Predictions of a model fitted to DFT for known or invented materials (not simulated directly)

Task: estimate the ML-r2SCAN+D3 result for amorphous GeAs (atomic ratio Ge:As = 13:87) (remark: a learned potential made the glass).
Answer: E_form 0.0 eV per atom

Task: estimate the ML-DFT (r2SCAN) result for amorphous Si–La–Ta–O–N (15.6 at.% Si, 14.2 at.% La, 5.7 at.% Ta, 60.7 at.% O and 3.9 at.% N) (remark: a learned potential made the glass).
Answer: E_form -3.2 eV per atom

Q: What does ML-r2SCAN+D3 give for amorphous SiAsSe (atomic ratio Si:As:Se = 14:15:71) (remark: a learned potential made the glass)?
A: The E_form is -0.2 eV per atom.

Q: What does ML-r2SCAN+D3 give for amorphous GaSbTe (atomic ratio Ga:Sb:Te = 26:24:50) (remark: a learned potential made the glass)?
A: The E_form is -0.2 eV per atom.

Q: What does ML-DFT (r2SCAN) give for amorphous Si–Al–Sr–O (26.4 at.% Si, 4.6 at.% Al, 4.6 at.% Sr and 64.3 at.% O) (remark: a learned potential made the glass)?
A: The E_form is -3.0 eV per atom.

Task: estimate the ML-DFT (r2SCAN) result for amorphous S95Sc5 oxide (remark: a learned potential made the glass).
Answer: E_form -2.0 eV per atom

Q: What does ML-r2SCAN+D3 give for amorphous GaAsSbSe (atomic ratio Ga:As:Sb:Se = 30:17:16:37) (remark: a learned potential made the glass)?
A: The E_form is -0.3 eV per atom.

Q: What does ML-DFT (r2SCAN) give for amorphous Si57La24Sc19 oxide (remark: a learned potential made the glass)?
A: The E_form is -3.3 eV per atom.